Estimates for ideal, clean interfaces

ML-estimated r2SCAN+rVV10 predicts that a ZrGe2(010)/ScPtSb(110) stack (remark: this method failed a lab check: work of separation) has a work of separation W_sep of 2.04 J m-2.
ML-estimated r2SCAN+rVV10 predicts that a PdCoO2(01-15)/Cr3C(001) stack has a work of separation W_sep of 4.54 J m-2.
ML-estimated r2SCAN+rVV10 gives a Sr2SnS4(010)/Na2Te(110) stack a work of separation W_sep of 0.61 J m-2.
ML-estimated r2SCAN+rVV10 gives a CdTe(110)/rhombohedral LaAlO3(10-14) stack a work of separation W_sep of 0.52 J m-2.
ML-estimated r2SCAN+rVV10 gives a Pd(111)/SrZnO2(001) stack (remark: this method failed a lab check: work of separation) a work of separation W_sep of 1.64 J m-2.
ML-estimated r2SCAN+rVV10 gives a LaYO3(001)/SrHCl(001) stack a work of separation W_sep of 0.39 J m-2.
ML-estimated r2SCAN+rVV10 predicts that a Mo2N(101)/Ga(001) stack has a work of separation W_sep of 3.83 J m-2.
ML-estimated r2SCAN+rVV10 gives Pm-3m Po(100) on I4/mmm In(101) a work of separation W_sep of 0.74 J m-2.
ML-estimated r2SCAN+rVV10 gives a V2O5(001)/hexagonal GaN(10-10) stack a work of separation W_sep of 0.53 J m-2.
ML-estimated r2SCAN+rVV10 predicts that Pm-3m MgAu(110) on I41/amd HfSiO4(101) (remark: this method failed a lab check: work of separation) has a work of separation W_sep of 1.76 J m-2.
ML-estimated r2SCAN+rVV10 predicts that an InSiTe3(0001)/Sb2Te3(0001) stack has a work of separation W_sep of 0.35 J m-2.
ML-estimated r2SCAN+rVV10 predicts that Fd-3m LaRu2(100) on Pm-3m ErMg(100) has a work of separation W_sep of 3.44 J m-2.
ML-estimated r2SCAN+rVV10 predicts that P6/mmm HfB2(10-11) on P6/mmm YCu5(11-21) has a work of separation W_sep of 3.39 J m-2.
ML-estimated r2SCAN+rVV10 predicts that P6422 TaSi2(0001) on P212121 ZnO2H2(010) (remark: this method failed a lab check: work of separation) has a work of separation W_sep of 1.75 J m-2.
ML-estimated r2SCAN+rVV10 predicts that a SrMoO4(001)/La4Ti3O12(10-14) stack has a work of separation W_sep of 1.07 J m-2.
ML-estimated r2SCAN+rVV10 predicts that a FeF2(110)/CuCrO2(1-102) stack has a work of separation W_sep of 1.14 J m-2.
ML-estimated r2SCAN+rVV10 gives a ScB12(100)/Cu(100) stack a work of separation W_sep of 3.48 J m-2.
ML-estimated r2SCAN+rVV10 predicts that a ZrGe(110)/Nb3Sn(100) stack has a work of separation W_sep of 3.51 J m-2.
ML-estimated r2SCAN+rVV10 predicts that Fm-3m LaSe(100) on P213 PdGa(100) has a work of separation W_sep of 1.6 J m-2.
ML-estimated r2SCAN+rVV10 predicts that a CuPd(110)/B-ended MgB2(0001) stack (remark: this method has passed no lab check, and failed one on pairs that react) has a work of separation W_sep of 4.08 J m-2.
ML-estimated r2SCAN+rVV10 gives Pm-3m LuPd(100) on F-43m ZnTe(100) (remark: this method failed a lab check: work of separation) a work of separation W_sep of 1.83 J m-2.
ML-estimated r2SCAN+rVV10 predicts that Cmc21 MoP2(010) on Pna21 BeSiN2(010) (remark: this method failed a lab check: work of separation) has a work of separation W_sep of 1.58 J m-2.
ML-estimated r2SCAN+rVV10 gives Pm-3m YMg(100) on P63/mmc Li3As(10-11) (remark: this method failed a lab check: work of separation) a work of separation W_sep of 1.3 J m-2.
ML-estimated r2SCAN+rVV10 predicts that Na(110) on Mo-ended SrMoO3(001) (cubic perovskite structure) (remark: this method has passed no lab check, and failed one on pairs that react) has a work of separation W_sep of 0.91 J m-2.